Estimates from a network trained on simulations for known or invented materials (not simulated directly).

## interface of Sn with Si0.34375Ge0.625Sn0.03125 on a (001) Si0.6875Ge0.3125 substrate
ML-HSE06 with spin–orbit coupling results
remark: this method failed a lab check
VBM of Sn relative to Si0.34375Ge0.625Sn0.03125: 0.39 eV

## interface of InAlAs (31.25% In) with MgSe on a (001) GaAs substrate
ML-HSE06 with spin–orbit coupling results
remark: this method failed a lab check
VBM of In0.3125Al0.6875As relative to MgSe: 1.66 eV

## GaAs0.5625P0.4375/Si0.3125Ge0.6875 on In0.962Ga0.038P(110)
ML-HSE06 with spin–orbit coupling results
remark: this method failed a lab check
VBM of GaAs0.5625P0.4375 relative to Si0.3125Ge0.6875: -0.44 eV

## interface of MgSSe (68.75% Se) with Al0.75Ga0.25As0.625Sb0.375 on a (001) ZnSe substrate
ML-HSE06 with spin–orbit coupling results
remark: this method failed a lab check
VBM of MgS0.3125Se0.6875 relative to Al0.75Ga0.25As0.625Sb0.375: -2.25 eV